All results below come from a machine-learned surrogate that estimates what the named method would give; none is a calculation or measurement. Some random noise has been added.

Property: segregation energy per dopant atom; system: an interface between Ti3Rh5 and Si(110) containing As occupying one Si site (remark: an idealized interface); ML-estimated r2SCAN value: -0.66 eV.
This section concerns an interstitial Pt atom at the plane of contact between CoSi and Si(110) (remark: an idealized interface), whose interface segregation energy (lowest-energy interface site minus semiconductor bulk site) in ML-estimated r2SCAN is -2.3 eV.
According to ML-estimated r2SCAN, the bulk-to-interface transfer energy (dopant energy at the best interface site minus that in the semiconductor) for an interstitial Sc atom located at the Ge(110)/TaGe2 boundary (remark: an idealized interface) equals -2.96 eV.
[ML-estimated r2SCAN] The segregation energy (best interface site versus semiconductor bulk, negative values favour pile-up) for one Se atom in place of a host Si atom at the plane of contact between V3Sn (relaxed from COD 1540204) and Si(111) (remark: an idealized interface) is about -2.3 eV.
The solute segregation energy (energy with the dopant at its preferred interface site less that with it in the semiconductor) obtained with ML-estimated r2SCAN for P on the Si sublattice located at the Si(001)/ZrNi2Si2 (relaxed from COD 1530965) boundary (remark: an idealized interface) is -0.7 eV.
For the Zn_i defect at an interface site in the ScSn2/Si(110) stack (remark: an idealized interface), ML-estimated r2SCAN gives the best-site segregation energy as -2.1 eV.
The solute segregation energy (energy with the dopant at its preferred interface site less that with it in the semiconductor) obtained with ML-estimated r2SCAN for the Ni_i defect at the buried interface of amorphous Si0.6Ca0.4O1.16N0.29-covered SiGe(001) (remark: an idealized interface; a learned potential made the glass) is about -0.4 eV.
Using ML-estimated r2SCAN, we find that the segregation energy for an extra vanadium atom between lattice sites at the buried interface of Y5Si3-covered Ge(001) (remark: an idealized interface) is -2.4 eV.
The ML-estimated r2SCAN result for the dopant segregation energy (positive if the dopant prefers the semiconductor interior to every interface site) of a substitutional Ga atom at the Si(111) face beneath a layer of Ta2AlC (remark: an idealized interface) is -1.37 eV.
The value we adopt for the ML-estimated r2SCAN energy of segregation (dopant at the optimal interface site minus dopant in the semiconductor) of a single Fe interstitial at the plane of contact between amorphous Hf0.6Mg0.4O1.6 and Si(001) (remark: an idealized interface; a learned potential made the glass) is 0.26 eV.
The ML-estimated r2SCAN prediction for the solute segregation energy (energy with the dopant at its preferred interface site less that with it in the semiconductor) of the PdGe/Si(111) interface with Bi occupying one Si site (remark: an idealized interface) is -1.12 eV.
